crystal, theory, remark, work of separation W_sep [J/m^2]
C2/m Ca3V2O8(100) on Pnma NdRhO3(100), ML-r²SCAN+rVV10, this method failed a lab check, 1.8
orthorhombic Si₂N₂O(110)/rhombohedral IrF₃(112̄0) junction, ML-r²SCAN+rVV10, this method failed a lab check, 2.7